# Predictions of a model fitted to DFT for possibly hypothetical materials (not simulated directly)

[ML-r2SCAN] Si74C19H7 glass (mass density 2.535 g cm⁻³) (remark: a learned potential made the glass): static relative permittivity = 17.4
[ML-HSE06] Be3Te8SeO16F12 in #6, Be vacancy (remark: further charges may be stable): acceptor ionization energy (−/0) = 1.36 eV